Surrogate-model predictions

Q: What does ML-estimated HSE06 give for the nearest-neighbour pair of the In_C substitutional defect and Be on the Si sublattice in 4H-SiC (remark: shallow levels aren't counted)?
A: The transition level for +1/0 relative to the VBM is 0.69 eV.